ML estimates.

Zr2Co2Rh4B (C2/m)
functional: ML-r2SCAN
lowest plasmon: 13 eV

Ni2CoTe2 (Ibam)
functional: ML-r2SCAN
lowest plasmon: 19 eV

Co2AlGe2 (P-3m1)
functional: ML-r2SCAN
lowest plasmon: 19 eV

ScY2Rh5 (Pbam)
functional: ML-r2SCAN
lowest plasmon: 10 eV

La3Pd4 (Cmcm)
functional: ML-r2SCAN
lowest plasmon: 10 eV

Hf2Ru3Zn2 (C2/m)
functional: ML-r2SCAN
lowest plasmon: 15 eV

YCo2Ga2B (P4/mmm)
functional: ML-r2SCAN
lowest plasmon: 16 eV

LaZr2Pt9 (P4/mmm)
functional: ML-r2SCAN
lowest plasmon: 13 eV

YAl (Cmcm)
functional: ML-r2SCAN
lowest plasmon: 13 eV

YIrGe (Pnma)
functional: ML-r2SCAN
lowest plasmon: 17 eV

MnRh5Si (P4/mmm)
functional: ML-r2SCAN
lowest plasmon: 19 eV

HfTiCuIn (P4mm)
functional: ML-r2SCAN
lowest plasmon: 14 eV

La3Ge3Al8 (Immm)
functional: ML-r2SCAN
lowest plasmon: 14 eV

DyMg2Cu9 (P63/mmc)
functional: ML-r2SCAN
lowest plasmon: 10 eV

Mg2Cu3Zn4 (P42/mnm)
functional: ML-r2SCAN
lowest plasmon: 12 eV

Hf8Sc4AlCrIr4 (Pmm2)
functional: ML-r2SCAN
lowest plasmon: 16 eV

YPt2In3 (P6/mmm)
functional: ML-r2SCAN
lowest plasmon: 12 eV

Sc4Pd5Hf (P4/mmm)
functional: ML-r2SCAN
lowest plasmon: 11 eV

CaZnLu6 (Pmm2)
functional: ML-r2SCAN
lowest plasmon: 12 eV

HfInMnFe (Pm)
functional: ML-r2SCAN
lowest plasmon: 15 eV

CaRh4Sc6 (P-6m2)
functional: ML-r2SCAN
lowest plasmon: 11 eV

Ca3Ni2Si7 (Cmmm)
functional: ML-r2SCAN
lowest plasmon: 16 eV

BaAu6Sb2 (P4/mmm)
functional: ML-r2SCAN
lowest plasmon: 11 eV

LaPtIn5 (P4/mmm)
functional: ML-r2SCAN
lowest plasmon: 12 eV

LaPd2Si (Pnma)
functional: ML-r2SCAN
lowest plasmon: 13 eV

Na3RuAs3 (C2/m)
functional: ML-r2SCAN
lowest plasmon: 14 eV

Ni2GeSi (Pmn21)
functional: ML-r2SCAN
lowest plasmon: 20 eV

Al6Co2As (P-6m2)
functional: ML-r2SCAN
lowest plasmon: 18 eV

Ba3Ca9Al15CuAg9 (P6/m)
functional: ML-r2SCAN
lowest plasmon: 11 eV

Y3Mg3TbZn2 (P-62m)
functional: ML-r2SCAN
lowest plasmon: 12 eV

YIr2Si (I41/amd)
functional: ML-r2SCAN
lowest plasmon: 19 eV

TiNiAuCd (Cc)
functional: ML-r2SCAN
lowest plasmon: 12 eV